Estimates, from a fitted model

For each compound: ML-estimated thermal conductivity [W/(m K)]; ML-estimated shear modulus [GPa]; ML-estimated volume per atom [Å^3]; ML-estimated bulk modulus [GPa]
Mg2Ge0.1Si0.9: 4.71 47.6 21.4 55
BaSrMgAs2: 1.26 26.6 29.9 39.8
GaSiTe3: 1.06 15.7 29.6 32.9
NbGaS2: 8.2 38.0 18.55 64
Ba5Al2Sb6 [Pbam]: 0.95 19.7 36.4 33.8
Pr2Te5O13 [P-1]: 1.30 29.8 15.45 58
LaHfTe: 6.9 31.8 27.7 69
Tb3Ni3Sb3.6As0.4: 3.72 52 20.6 94
Sc2Ge2O7: 7.2 66 12.13 159
Zr0.2Bi0.8O1.9174: 1.50 46.9 14.13 93
CsAlTa3H5O12: 1.31 30.3 12.16 53
GdZn2Bi2: 2.61 23.5 26.9 48.8
Lu6Ni2Bi: 6.2 30.7 23.9 68
TlMn2S2: 2.08 21.1 21.4 40.9
PrSc0.95Sb0.92As0.08: 4.12 37.5 26.8 68
Nb3Ag3ICl19: 0.487 7.7 25.8 16.3
Cs6Ge2S7: 0.71 7.3 34.6 17.0
La0.14Zr0.86O1.926: 2.50 79 12.30 171
Tb2GeFe2O8: 3.34 63 12.15 159
YbCoSb: 3.90 43.1 20.0 92
SrTiGe2O7 [C2]: 2.03 45.1 13.16 100
FeSiAgO4: 2.44 46.3 11.51 128
HgTe0.82S0.18: 0.62 14.3 31.6 47.7
LaSrSeO: 13.4 33.2 23.2 69